Approximate values from a learned model for known or invented materials (not simulated directly):

compound & space group & functional & modulus of elasticity in shear [GPa] \\
\hline
La$_3$C$_2$ & C2/m, #12 & ML-r2SCAN & 16 \\
HoRh3B & Pm-3m & ML-r2SCAN & 97 \\
NaYP4O12 & P21/c & ML-r2SCAN & 36 \\
CuSr$_4$O$_5$ & P2$_1$/m, #11 & ML-r²SCAN+U & 53 \\
LiSc$_2$Te$_3$ & Immm, #71 & ML-r2SCAN & 32 \\
Y12Co5Ga & Immm & ML-r2SCAN & 30 \\
EuNi3Sb12Ir & I-4m2 & ML-r2SCAN & 41 \\
Ca$_3$ZrC$_2$O$_9$ & P2/m, #10 & ML-r2SCAN & 48 \\